# Approximate values from a learned model for possibly hypothetical materials (not calculations)

When BaNi$_{2}$(VO$_{4}$)$_{2}$ [R-3] is calculated with ML-r2SCAN+U shifted to the HSE06 gap, the energy at which direct absorption first reaches 1 per micrometre is 4.39 eV.